Rough figures, taken from calculations and perturbed at random

formula & symmetry & case & method & remark & binding energy for F_i[1-] + H_i[1+] -> (F_i–H_i)[0] (positive means attraction) [eV] \\
\hline
monoclinic HfO2 & P21/c & interstitial F next to interstitial H & approximate HSE & F_i–H_i can rearrange into a lower defect; F_i can rearrange into a lower defect & 0.91 \\